interface of AlGaP (Al fraction 0.75) with GaAs, coherently strained to (001)-oriented GaAs by ML-HSE06+SOC (remark: this method failed a lab check) → ΔEv (Al₀.₇₅Ga₀.₂₅P relative to GaAs) -0.8 eV
interface of InAlP (In fraction 0.1875) with AlGaAs (Al fraction 0.9375), coherently strained to (001)-oriented Si₀.₇₅Ge₀.₂₅ by ML-HSE06+SOC (remark: this method failed a lab check) → ΔEv (In₀.₁₈₇₅Al₀.₈₁₂₅P relative to Al₀.₉₃₇₅Ga₀.₀₆₂₅As) -0.5 eV
interface of InAs with CdMgTe (Cd fraction 0.125), coherently strained to (001)-oriented CdTe by ML-HSE06+SOC (remark: this method failed a lab check) → ΔEv (InAs relative to Cd₀.₁₂₅Mg₀.₈₇₅Te) 0.9 eV
interface of Cd₀.₃₁₂₅Mg₀.₆₈₇₅S₀.₆₂₅Te₀.₃₇₅ with HgZnSe (Hg fraction 0.5625), coherently strained to (001)-oriented In₀.₁₂₅Al₀.₈₇₅Sb by ML-HSE06+SOC (remark: this method failed a lab check) → ΔEv (Cd₀.₃₁₂₅Mg₀.₆₈₇₅S₀.₆₂₅Te₀.₃₇₅ relative to Hg₀.₅₆₂₅Zn₀.₄₃₇₅Se) -0.3 eV
In0.1875Al0.125Ga0.6875As0.875Sb0.125/In0.625Al0.0625Ga0.3125As0.75Sb0.25 on In0.25Al0.75As(001) by ML-HSE06+SOC (remark: this method failed a lab check) → ΔEv (In₀.₁₈₇₅Al₀.₁₂₅Ga₀.₆₈₇₅As₀.₈₇₅Sb₀.₁₂₅ relative to In₀.₆₂₅Al₀.₀₆₂₅Ga₀.₃₁₂₅As₀.₇₅Sb₀.₂₅) -0.3 eV
interface of Al₀.₄₃₇₅Ga₀.₅₆₂₅As₀.₄₃₇₅P₀.₅₆₂₅ with In₀.₀₆₂₅Al₀.₈₇₅Ga₀.₀₆₂₅As, coherently strained to (001)-oriented GaAs by ML-HSE06+SOC (remark: this method failed a lab check) → ΔEv (Al₀.₄₃₇₅Ga₀.₅₆₂₅As₀.₄₃₇₅P₀.₅₆₂₅ relative to In₀.₀₆₂₅Al₀.₈₇₅Ga₀.₀₆₂₅As) 0.0 eV
Zn0.625Cd0.375Se/MgS0.75Te0.25 on InP(110) by ML-HSE06+SOC (remark: this method failed a lab check) → ΔEv (Zn₀.₆₂₅Cd₀.₃₇₅Se relative to MgS₀.₇₅Te₀.₂₅) 0.3 eV
interface of AlAs with InAlAs (In fraction 0.5), coherently strained to (110)-oriented GaAs₀.₆₂₅Sb₀.₃₇₅ by ML-HSE06+SOC (remark: this method failed a lab check) → ΔEv (AlAs relative to In₀.₅Al₀.₅As) -0.2 eV